| compound | space group | system | method | remark | result |
|---|---|---|---|---|---|
| Si(110) contacted by Y₂In, with Al segregated at the interface | - | - | ML-r²SCAN | - | interface energy -0.3 J/m² |
| Sc10Ti8Al3Zn8Ga9 | P63mc | (11-22) surface | ML-r²SCAN | - | adsorption energy of CO by r2SCAN -3.1 eV |
| triclinic MgNi₃P₈C₈ | P1 | - | ML-r²SCAN | - | formation energy 0.0 eV/atom |
| hexagonal trilithium phosphide (Li₃P) | P6₃/mmc | (101̄2) surface, from the bulk band edges | ML-HSE06 | - | ionization potential 3.5 eV |
| orthorhombic Sr₂CaNpN₄ | Fmm2 | - | ML-r²SCAN and HSE06 | - | electronic permittivity 6.1 |
| ML WSSe (S side down) supported on Rh(111) | - | - | ML-r²SCAN+rVV10 with HSE06 band edges | this method failed a lab check | electron barrier 0.8 eV |
| bilayer AlSiTe3 | - | - | ML-r²SCAN+rVV10 | this method failed a lab check | work of separation 0.25 J/m² |
| FrKCuSbOsCl12 | P1 | - | ML-r²SCAN+rVV10 | - | estimated band gap 0.4 eV |
| monoclinic La₂P₇Cl | P2₁/m | at T = 300 K | ML-r²SCAN+rVV10 | - | isotopically pure lattice thermal conductivity 2.1 W/(m K) |
| tetragonal BaMg₃Sc₂Ni₄Sn₆ | P4/mmm | (104) surface | ML-r²SCAN | - | work function 3.9 eV |
| monoclinic LiBrF₆ | C2/m | - | ML-HSE06 | - | estimated band gap 5.0 eV |
| orthorhombic SrFeSi₂O₆ | Pbca | neutral strontium-site vacancy, strontium chemical potential at its upper limit | ML-r²SCAN | - | formation energy 6.0 eV |
| tetragonal LaBiSe | I4/mmm | - | ML-HSE06 | - | estimated band gap 0.0 eV |
| amorphous Si58Al35Y7 oxide | - | - | an ML model of a learned potential | - | density 2.6 g/cm³ |
| CoBi2Al | I4/mmm | - | ML-r²SCAN | - | resistivity at 300 K 49 μΩ cm |
| ML InSe supported on TiC(100) | - | - | ML-r²SCAN+rVV10 | - | unrelaxed work of separation 0.4 J/m² |